Rough figures, taken from calculations and perturbed at random

- A-La₂O₃, Si–H defect pair (Si(La)–Hᵢ): approximate HSE06 association energy (Fermi level at the conduction band minimum, energy released on pairing) 0.68 eV
- HfZrO₄ (Pc), Al–N defect pair (AlZr–NO), atomically ordered alloy: approximate HSE06 (+1/−1) CTL above the VBM 2.3 eV
- SiC (P63mc), Li migration by the interstitial mechanism, 4H, charge +1: approximate r²SCAN migration energy barrier Em parallel to the (0 0 1) plane 1.94 eV
- h-BN (P6₃/mmc), Si–Si defect pair (SiB–SiB): approximate HSE06 association energy (Si(B)× + Si(B)• ⇌ (Si(B)–Si(B))•, energy released on pairing) 0.52 eV